Estimates, from a fitted model

For each compound: ML-estimated coefficient of linear thermal expansion [×10⁻⁶ K⁻¹]; ML-estimated formation enthalpy [eV per atom]; ML-estimated melting point [K]; ML-estimated characteristic Debye temperature [kelvins]
CdSb₂O₄, 10.2 -1.4 1027 220
Ca3Ga2P4, 12.3 -1.0 1555 370
Na0.99Fe0.22Ni0.78O2, 12.8 -1.5 1336 480
V₄Pd₃, 11.0 -0.20 1573 350
Ho₂CaO₄, 10.9 -3.7 2413 410
W₂Gd₂C₃, 6.6 -0.38 2284 340
Al₃Dy₂, 13.2 -0.54 1537 340
P₀.₉₂As₀.₀₈, 10.0 -0.04 818 300
Sr2DyAsO6, 8.5 -3.0 2170 480
Ti(SO4)2, 12.3 -1.9 839 450
LaCr₀.₉₄Mg₀.₀₆O₃, 8.9 -3.2 2679 530
Pb₆Tb₄Ba₇S₂₅, 14.0 -1.5 1407 210
CuTa₂O₆, 5.2 -2.6 2016 430
Ni₀.₄₃Co₀.₅₇Cr₂O₄, 8.0 -2.1 2151 550
Pt₅Li, 9.6 -0.21 1704 270
CuZn₃O₄, 6.2 -1.5 1725 390